Machine-learning estimates, not calculations

With ML-predicted HSE, we obtain for a copper–manganese defect pair (Cu(Ga)–Mn(Ga)) in wurtzite gallium mononitride a complex binding energy (positive means attraction) for neutral defects of 1.12 eV.

Calculations on an yttrium–vacancy defect pair (Y(Zr)–V(Zr)) in ordered Hf0.5Zr0.5O2 (space group Pc) (an ordered alloy) with surrogate HSE yield a complex binding energy (positive means attraction) for (Y(Zr)-V(Zr)) (q = 0) formed from Y(Zr) (q = 0) + V(Zr) (q = 0) of 0.87 eV.

Calculations on a scandium–chlorine defect pair (Sc(B)–Cl(i)) in cubic boron monoarsenide (space group F-43m) with ML-HSE yield a complex binding energy (positive means attraction) for (Sc(B)-Cl(i)) (q = -1) formed from Sc(B) (q = 0) + Cl(i) (q = -1) of 0.6 eV.

Calculations on an arsenic–potassium defect pair (As(Ge)–K(i)) in germanium-I with ML-estimated HSE yield a complex binding energy (positive means attraction) for (As(Ge)-K(i)) (q = +2) formed from As(Ge) (q = +1) + K(i) (q = +1) of -0.27 eV.

With ML-HSE, we obtain for a carbon–calcium defect pair (C(O)–Ca(Mg)) in rock-salt magnesium monoxide a complex binding energy (positive means attraction) for EF at midgap of 0.1 eV.

With ML-HSE, we obtain for a silicon–fluorine defect pair (Si(S)–F(i)) in zinc-blende ZnS a complex binding energy (positive means attraction) for neutral defects of 1.67 eV.

With ML-HSE, we obtain for F on O's site next to Fe on La's site in hexagonal La2O3 (space group P-3m1) a complex binding energy (positive means attraction) for (F(O)-Fe(La)) (q = +2) formed from F(O) (q = +1) + Fe(La) (q = +1) of 0.11 eV.

Calculations on a scandium–silicon defect pair (Sc(Al)–Si(Al)) in rhombohedral lanthanum aluminium oxide (space group R-3c) with surrogate HSE yield a complex binding energy (positive means attraction) for neutral defects of 0.1 eV.

With ML-estimated HSE, we obtain for a vacancy–beryllium defect pair (V(O)–Be(i)) in alpha-quartz silicon(IV) oxide (space group P3221) a complex binding energy (positive means attraction) for (V(O)-Be(i)) (q = -2) formed from V(O) (q = -1) + Be(i) (q = 0) + e⁻ of 1.02 eV.

Calculations on a magnesium–nickel defect pair (Mg(Hf)–Ni(i)) in baddeleyite-type hafnium(IV) oxide with estimated HSE yield a complex binding energy (positive means attraction) for Fermi level at the host's own trapped hole's level of -0.2 eV.

With ML-HSE, we obtain for a gallium–copper defect pair (Ga(O)–Cu(i)) in baddeleyite (zirconium(IV) oxide) a complex binding energy (positive means attraction) for (Ga(O)-Cu(i)) (q = -3) formed from Ga(O) (q = -2) + Cu(i) (q = -1) of 0.73 eV.

Calculations on an arsenic–nitrogen defect pair (As(Zn)–N(Te)) in zinc-blende ZnTe with ML-estimated HSE yield a complex binding energy (positive means attraction) for EF at the VBM of 0.85 eV.